Estimated by a model fitted to DFT

According to surrogate hybrid DFT (HSE06), Lu on Si's site next to interstitial F in α-quartz SiO2 [P3221] (remark: shallow levels aren't counted) has a transition level ε(+/0) measured from the VBM of 0.65 eV.
According to ML-hybrid DFT (HSE06), an interstitial H atom paired with an interstitial Co atom in corundum (alumina) (remark: shallow levels aren't counted) has a transition level ε(4+/3+) measured from the VBM of 0.61 eV.
According to ML-predicted hybrid DFT (HSE06), an In atom occupying a Hf lattice site paired with a Be atom occupying a Hf lattice site in monoclinic hafnium oxide has a complex binding energy (energy cost of separating the pair) for E_F at the CBM of -0.15 eV.
At the ML-estimated hybrid DFT (HSE06) level, an In atom occupying a Ga lattice site paired with a F atom occupying an As lattice site in zinc-blende gallium arsenide [F-43m] shows a complex binding energy (energy cost of separating the pair) for (F_As-In_Ga)^{2+} formed from F_As^{2+} + In_Ga^{0} of 0.32 eV.
At the ML-predicted hybrid DFT (HSE06) level, a Sb substitutional paired with a Be substitutional in diamond (carbon) shows a complex binding energy (energy cost of separating the pair) for (Be_C-Sb_C)^{-} formed from Be_C^{2-} + Sb_C^{+} of 2.3 eV.
At the ML-hybrid DFT (HSE06) level, a N atom occupying an O lattice site paired with an As atom occupying an O lattice site in periclase (magnesium oxide) shows a complex binding energy (energy cost of separating the pair) for (As_O-N_O)^{-} formed from As_O^{0} + N_O^{-} of 0.36 eV.
At the ML-hybrid DFT (HSE06) level, Ti on Si's site next to interstitial Be in 4H-SiC [P63mc] (remark: shallow levels aren't counted) shows a transition level ε(+/0) measured from the VBM of 2.09 eV.
At the ML-hybrid DFT (HSE06) level, P on Ge's site next to Zr on Ge's site in alpha-quartz GeO2 [P3121] shows a complex binding energy (energy cost of separating the pair) for (P_Ge-Zr_Ge)^{-} formed from P_Ge^{-} + Zr_Ge^{0} of 1.12 eV.
According to ML-predicted DFT (r2SCAN), diffusion of the Cr_Ru-Vac_Ru complex in hcp ruthenium [P63/mmc] has a migration barrier of 2.15 eV.
According to ML-hybrid DFT (HSE06), a P atom occupying an Al lattice site paired with a Ba atom occupying an Al lattice site in wurtzite aluminum nitride [P63mc] (remark: shallow levels aren't counted) has a transition level ε(2+/+) measured from the VBM of 0.73 eV.
At the estimated DFT (r2SCAN) level, S migration by the interstitial mechanism in Cu2O [Pn-3m] (cuprite, charge -2) shows a migration barrier of 0.4 eV.
According to ML-hybrid DFT (HSE06), interstitial Sn diffusion in bixbyite scandium oxide [Ia-3] (charge state +2) has a migration barrier of 1.56 eV.